Properties predicted by machine learning:

Crystal; Functional; Remark; ε(0)
(HfO₂)₀.₈₇₆(La₂O₃)₀.₀₆₇(Al₂O₃)₀.₀₅₆ glass; ML-DFT (r2SCAN); a learned potential made the glass; 19.0